{"formula": "V2C in contact with ZnO(000-1)", "xc": "ML-r²SCAN with HSE06 band edges", "remark": "this method failed a lab check", "Schottky barrier Φ_n [eV]": 0.06}
{"formula": "ScGa2 on GaN(0001)", "xc": "ML-r²SCAN with HSE06 band edges", "remark": "this method failed a lab check", "Schottky barrier Φ_n [eV]": 0.72}